Estimates, from a fitted model

For each compound: ML-estimated volume per atom [Å³ per atom]; ML-estimated enthalpy of formation from the elements [eV/atom]; ML-estimated thermal conductivity k [W m⁻¹ K⁻¹]; ML-estimated shear modulus [GPa]; ML-estimated bulk modulus B [GPa]
Ag2Ge2S5 [C2/c], 22.1 -0.35 0.74 13.4 29.0
SrNiGe2O6, 12.51 -2.16 3.3 54 109
Co2C5S0.97Se0.03O5, 16.91 -0.69 3.8 12.3 24.4
Ti6S, 16.54 -0.47 3.7 58 122
KTaBr6, 32.8 -1.33 0.58 4.83 10.5
SnH12C4Se2Br4, 15.43 -0.22 1.2 4.38 9.5
Li2Al2B2O7, 10.23 -2.97 3.7 49.5 72
Cs0.8K0.2VCl3, 27.0 -1.94 0.9 10.8 20.6
ErAsO4, 12.83 -2.72 9 62 144
Cr5F17K1.99Li0.01, 13.20 -3.06 2.3 34.8 56
KCsYb2F8, 16.67 -3.89 1.8 24.7 46.7
Na3Zn4P3H12O19, 10.04 -1.75 1.2 21.9 45.4
GdMn, 22.8 -0.09 7.0 30.0 50.1
Eu14ZnGe16, 25.9 -0.80 1.9 31.6 52
Zn3WN4, 12.40 -0.37 11 64 154
AgRuS, 16.25 -0.17 2.6 36.9 121